At the ML-r²SCAN+rVV10 level, Ba$_2$Te$_5$ in #12 shows a CBM effective mass of 0.26 m0.

According to ML-r²SCAN, ScIn4GePd5W in Pccm has a rigidity modulus of 42 GPa.

At the ML-HSE level, a (0 0 1)-oriented surface of CuSb$_2$ in #14 (from the bulk band edges) shows an ionization energy of 4.7 eV.

According to ML-r²SCAN, a neutral gallium vacancy in Ga$_2$Ir in #63 (gallium chemical potential at its upper limit) has an energy of formation of 1.2 eV.

According to ML-r²SCAN, Ni alloyed with P (T = 650 K) has a grain-boundary segregation free energy ΔG$_{seg}$ of -1.0 eV.

At the ML-HSE06, on the structure from r²SCAN+U level, NiGa$_4$MgO$_8$ in #9 shows a high-frequency relative permittivity of 3.6.

At the ML-r²SCAN+rVV10 level, Au$_2$C$_9$N$_3$Cl$_6$ in #140 shows a predicted energy band gap of 0.0 eV.

According to ML-r²SCAN, a (2 1 1)-oriented surface of GaCoNb$_6$ in #200 has an E$_{vac}$ − E$_F$ of 3.9 eV.